ML estimates for real and hypothetical materials

InPd5Y(0 1 0) surface (space group Cmmm) by ML-r2SCAN meta-GGA → surface energy per unit area 1.27 J/m²